Estimates, from a fitted model

Inset: CaBe2Sb2; ML-estimated heat conductivity = 7.3 W/(m K).
Inset: NiCd₃; ML-estimated heat conductivity = 54 W/(m K).
Inset: monoclinic Pb₀.₈Sn₀.₂Br₄ (P2₁/c); ML-estimated heat conductivity = 0.307 W/(m K).
Inset: Hf₀.₉Y₀.₁O₁.₉; ML-estimated heat conductivity = 3.57 W/(m K).
Inset: RbSe; ML-estimated heat conductivity = 0.76 W/(m K).